Machine-learning estimates, not calculations

Within ML-predicted r2SCAN+rVV10, hexagonal RhTe(10$\bar{1}$1) on tetragonal HfSiS(001) is found to have an interfacial work of separation of 0.9 J m-2. Fm-3m PbS(100) on Pbca PdSe2(001) was studied in ML-predicted r2SCAN+rVV10, where its interfacial work of separation equals 0.5 J m-2. Within ML-predicted r2SCAN+rVV10, orthorhombic PrScO$_3$(100) on cubic OsSi(100) is found to have an interfacial work of separation of 2.1 J m-2. a film of La(111) on Ta$_2$Si(112) was studied in ML-predicted r2SCAN+rVV10 (remark: this method has passed no lab check, and failed one on pairs that react), where its interfacial work of separation equals 2.9 J m-2.